Read every value below as a machine-learned estimate of what the stated method would give, not as a calculation or measurement. Some random noise has been added.

Checked the estimated r²SCAN interface segregation energy for substitutional S at the interface that Si(110) forms with Al (fcc) (remark: an idealized interface) and got -2.93 eV.
For a system consisting of the Va_{O}-Zn_{Hf} associate in ordered Hf0.5Zr0.5O2 (Pc, #7, alloy in an ordered configuration), the estimated HSE E_bind (neutral pair from neutral constituents, energy released on pairing) is about 5.57 eV.
The predicted interface segregation energy (lowest-energy interface site minus semiconductor bulk site) for a single Al atom replacing Si at the buried interface of VGe2 (CrSi2 type)-covered SiGe(001) (remark: an idealized interface), using estimated r²SCAN, is -0.5 eV.
Result for a defect pair of interstitial Mo and interstitial Zr (Mo_i–Zr_i) in C-type yttrium oxide, estimated HSE level, pairing energy for neutral defects (positive = bound): about 0.94 eV.
Estimated HSE | Zr on Sr's site next to interstitial Zr in tetragonal SrTiO3 (I4/mcm) | complex binding energy (neutral defects, positive means attraction) | 2.5 eV
The estimated r²SCAN prediction for the relaxed work of separation (impurity left on the energetically preferred surface) of Tl(0001) in contact with Li2SiO3(100) (lithium metasilicate structure) across an interface containing B at 1/3 monolayer coverage (remark: not checked against measurements) is 0.4 J m⁻².
Using estimated HSE, we find that the overall binding energy for a vacancy with one In and three Te on neighbouring lattice sites in diamond cubic Si (Fd-3m) (remark: all defects neutral) is 9.8 eV.
The estimated HSE functional places the Eb (energy cost of separating the pair) for neutral defects for C on W's site next to interstitial Ni in 2H-WSe2 (P63/mmc) at 3.2 eV.
The estimated r²SCAN functional places the interface segregation energy for an extra Au atom between lattice sites in the interfacial region of CaSi (CrB type)/Si(110) (remark: an idealized interface) at about -1.8 eV.
